{"formula": "Ta7Nb6Mo8W2", "sg": "C2/m, monoclinic", "xc": "ML-DFT (r2SCAN)", "plasma frequency [eV]": 6.53}
{"formula": "Mg3B", "sg": "Pnma, orthorhombic", "xc": "ML-DFT (r2SCAN)", "plasma frequency [eV]": 4.41}